Learned estimates of DFT results (not first-principles results).

The (10$\bar{1}$2) surface plane of Zr$_{4}$HfC$_{4}$ [P6$_{3}$/mmc, No. 194] was studied in ML-r2SCAN meta-GGA, where its WF equals 3.39 eV.